ScKAsO4F in No. 9; ML-r²SCAN; largest thickness coupling k2: 2.5 %
Gd5Tb3O12 in I212121; ML-r2SCAN and HSE06; largest thickness coupling k2: 0.0 %
ordered Cs0.375Rb2.625MoO3F3 in No. 158; ML-r²SCAN; largest thickness coupling k2: 0.5 %
MgBa3O4 in P-43m; ML-r²SCAN; largest thickness coupling k2: 6.3 %
Sc5O3As3 in No. 25; ML-r²SCAN; largest thickness coupling k2: 3.1 %
GaHg2CuTe4 in No. 121; ML-r2SCAN+rVV10 and r2SCAN; largest thickness coupling k2: 0.1 %
Ag2MgSiSe3S in Cm; ML-r²SCAN; largest thickness coupling k2: 1.3 %
half-Heusler BiNiGd; ML-r2SCAN and HSE06; largest thickness coupling k2: 0.3 %
AlCdAsS in No. 160; ML-r²SCAN; largest thickness coupling k2: 0.3 %
Na3Nb3O12B2 in No. 157; ML-r²SCAN; largest thickness coupling k2: 28.0 %
CaMn3CdO8 in P63mc; ML-r2SCAN+U and HSE06; largest thickness coupling k2: 0.4 %
ordered Al0.125Ga0.875As in No. 216; ML-r²SCAN; largest thickness coupling k2: 0.3 %
ordered BeSe0.5S0.5 in No. 122; ML-r²SCAN; largest thickness coupling k2: 0.7 %
MoOF3 in P212121; ML-r2SCAN+U and HSE06; largest thickness coupling k2: 0.5 %
TaK3PoSe3 in No. 160; ML-r2SCAN+rVV10 and r2SCAN; largest thickness coupling k2: 1.4 %
NaYOS in No. 4; ML-r²SCAN; largest thickness coupling k2: 2.1 %
Sr3SiO5 (strontium oxyorthosilicate) in No. 215; ML-r²SCAN; largest thickness coupling k2: 5.1 %
Eu7CsBr12Cl2F3 in No. 182; ML-r2SCAN and HSE06; largest thickness coupling k2: 0.2 %
Ba2Fr2Sb2P4O17 in No. 159; ML-r²SCAN; largest thickness coupling k2: 0.9 %
RuRaLaSrO6 in No. 7; ML-r2SCAN and HSE06; largest thickness coupling k2: 0.2 %
Al2CaSe4 in No. 9; ML-r²SCAN; largest thickness coupling k2: 5.3 %
Sn2Ag2Mg2GeTe3Se4 in No. 9; ML-r2SCAN+rVV10 and r2SCAN; largest thickness coupling k2: 1.4 %
VInCu2S4 in No. 40; ML-r²SCAN; largest thickness coupling k2: 1.8 %
La3Y5O12 in P1; ML-r²SCAN; largest thickness coupling k2: 0.1 %
ordered LaAgTe1.5Se0.5 in No. 8; ML-r2SCAN+rVV10 and r2SCAN; largest thickness coupling k2: 0.6 %
OsSi15C16 in No. 8; ML-r²SCAN; largest thickness coupling k2: 0.1 %
HfPbO4 in No. 109; ML-r²SCAN; largest thickness coupling k2: 0.1 %
ordered In0.125Al0.875As in No. 216; ML-r²SCAN; largest thickness coupling k2: 0.0 %
Cu2GeS3 (copper germanium sulphide) in No. 9; ML-r²SCAN; largest thickness coupling k2: 0.2 %
Ga7Se10 in No. 155; ML-r2SCAN+rVV10 and r2SCAN; largest thickness coupling k2: 0.0 %
ordered LiFeSe1.5S0.5 in No. 5; ML-r²SCAN; largest thickness coupling k2: 0.5 %
ordered Mg0.25Cd0.75O in No. 215; ML-r²SCAN; largest thickness coupling k2: 6.5 %